Within ML-r²SCAN+rVV10, Ga5Ag5Te4Se6 (space group P-1) (at 300 K) is found to have a lattice contribution to thermal conductivity in the isotopically pure limit of 0.42 W/m·K.

Within ML-r2SCAN meta-GGA, CdZnSeS (space group R3m) (evaluated at temperature T = 300 K) is found to have a lattice contribution to thermal conductivity in the isotopically pure limit of 8.6 W/m·K.